These calculated values have been blurred a little, so none is exact.

Going by approximate r2SCAN (VASP, relaxed), the electron SBH shift for the B-for-Si substitution on the amorphous side of the Ti0.33(Si,Ge)0.67/Si0.5Ge0.5 junction (sample 3, site 2, local environment: 2 Ti, 3 Ge, 1 Si) should be 0.21 eV.
For a missing hafnium atom complexed with a missing oxygen atom (v_Hf–v_O) in HfZrO4 (hafnium zirconate) (Pc, an ordered alloy) (remark: v_Hf can rearrange into a lower defect), approximate PBE0 gives the E_bind (positive = bound) for (v_Hf–v_O) (q = -2) formed from v_Hf (q = -4) + v_O (q = +2) as about 3.13 eV.
For Si on Hf's site next to Sr on Hf's site in HfO2 (Pca21) (remark: the host may rearrange around Si_Hf–Sr_Hf(0)), the E_bind (positive = bound) for neutral pair from neutral constituents at the approximate DFT-HSE06 level of theory is about 1.6 eV.
In the approximate HSE06 with spin–orbit coupling description of the AlAs0.5P0.5–Al0.1875Ga0.8125P heterointerface on a (001) AlAs0.3125P0.6875 substrate, the conduction-band edge of Al0.1875Ga0.8125P above that of AlAs0.5P0.5 is about 0.15 eV.
Here the Schottky barrier height for electrons for Pm-3m HoMg(110) on P42/m PdS(101) (remark: this method failed a lab check: a barrier's change between two metals on one substrate; 4f levels left out) is given by approximate r2SCAN+rVV10 with HSE06 band edges as about 0.01 eV.
The entry for the pyrochlore Ca2Ta2O7(100)/M'-GdTaO4(001) heterojunction (remark: 4f levels left out) records the approximate r2SCAN+rVV10 with HSE06 band edges valence-band edge of Ca2Ta2O7 above that of GdTaO4 as about 0.6 eV.
With exchange and correlation described by approximate DFT-HSE06, the donor ionization energy (1+/0) for Sc on Hf's site next to a vacancy of O in HfZrO4 (Pc, an ordered alloy) is about 1.35 eV.
As for a Cr3Si/Si(001) Schottky junction, with La segregated at the interface (remark: this method failed its lab check), the Schottky barrier height for holes with approximate r2SCAN with HSE06 band edges comes out at 0.27 eV.
The predicted segregation energy at the most favourable site for F in the Pt matrix (T = 600 K), using approximate DFT-r2SCAN, is -1.1 eV.
According to approximate r2SCAN+rVV10 with HSE06 band edges, the conduction-band edge of LaOCl above that of CdBr2 for a vertical LaOCl/CdBr2 heterostructure of monolayers equals 1.1 eV.
Our approximate DFT-HSE06 estimate of the E_bind (positive = bound) for neutral pair from neutral constituents for substitutional gallium on the silicon site complexed with substitutional phosphorus on the silicon site (Ga_Si–P_Si) in α-quartz silicon dioxide is 6.41 eV.
Next is substitutional sodium on the magnesium site complexed with substitutional titanium on the magnesium site (Na_Mg–Ti_Mg) in MgO (magnesia), where approximate DFT-HSE06 puts the E_bind (positive = bound) for neutral pair from neutral constituents at about 4.85 eV.
The approximate DFT-HSE06 number for the E_bind (positive = bound) for neutral pair from neutral constituents of a phosphorus substitutional complexed with a phosphorus substitutional (P_Ge–P_Ge) in Ge (germanium) is -0.01 eV.
Going by approximate DFT-HSE06, the E_bind (positive = bound) for neutral pair from neutral constituents for substitutional sodium on the magnesium site complexed with a hydrogen interstitial defect (Na_Mg–H_i) in MgO (magnesia) should be about 6.3 eV.
The approximate DFT-HSE06 E_bind (positive = bound) for neutral pair from neutral constituents for substitutional carbon on the gallium site complexed with substitutional cadmium on the gallium site (C_Ga–Cd_Ga) in GaN (gallium(III) nitride) is 3.9 eV.
